Estimates, from a fitted model

compound | ML-estimated bandgap [electronvolts]
SnRb<sub>2</sub>I<sub>3</sub>Cl<sub>3</sub> | 1.91
OsRb<sub>2</sub>K<sub>2</sub>SeBr<sub>12</sub> | 1.76
Mo<sub>0.85</sub>Sn<sub>0.15</sub>S<sub>2</sub> | 1.54
Tl3Ta2Se11As | 1.17
Ni3TeS6 | 0.70
Ir<sub>6</sub>Al<sub>32</sub>S<sub>21</sub> | 1.83
Al<sub>5.98</sub>Ga<sub>0.02</sub>SbP<sub>5</sub> | 1.87
B<sub>3.75</sub>Sb<sub>1.25</sub>S<sub>3</sub> | 2.03
SnPd<sub>2</sub>I<sub>6</sub> | 1.43
Ho<sub>1.97</sub>Ni<sub>0.03</sub>O<sub>3</sub> | 5.12
C2 Na<sub>4</sub>MgSn<sub>2</sub>Se<sub>6</sub> | 1.96
InP0.36Sb0.64 | 0.36
Rh<sub>2</sub>S<sub>1.2</sub>O<sub>1.8</sub> | 1.16
BiKSeO | 1.30
Zn0.99Be0.01O | 3.31
Li2Hg3(GeSe4)2 | 1.64
Mo<sub>0.69</sub>W<sub>0.31</sub>N<sub>1.83</sub>O<sub>0.17</sub> | 1.27
AgScTe<sub>2</sub> | 0.79
beryllium phosphorus nitride (BeP<sub>2</sub>N<sub>4</sub>) | 5.17
BiHf<sub>2</sub>PO<sub>8</sub> | 4.04
MgFeO2 | 2.69
ZnS<sub>1.92</sub>Cr<sub>0.08</sub>O<sub>5</sub> | 3.29
Na<sub>0.94</sub>Tl<sub>0.06</sub>Nb<sub>2</sub>PS<sub>10</sub> | 1.74
O<sub>5</sub>SiSnSr | 5.11
CsPbBr<sub>0.18</sub>Cl<sub>2.82</sub> | 2.92
MoCr<sub>2</sub>Se<sub>2</sub>O<sub>10</sub> | 2.38
Sb1.92Ga0.08Se3 | 1.09
Ba<sub>0.5</sub>Fe<sub>2</sub>K<sub>0.5</sub>Se<sub>3</sub> | 0.49
CoSnCr<sub>2</sub>Se<sub>6</sub> | 0.60
CuSeBrCl | 1.68
P2<sub>1</sub>/c TaOsS | 0.70
Fd-3m Sc<sub>2</sub>CuO<sub>4</sub> | 1.98